# Machine-learning estimates for real and hypothetical materials (not calculations)

We ran ML-r2SCAN meta-GGA on IrNi2Pt3 [No. 160] and found that its formation enthalpy is -0.02 eV/atom.
When CaPdGa2Ge [No. 107] is calculated with ML-DFT (PBEsol), the formation enthalpy is -0.62 eV/atom.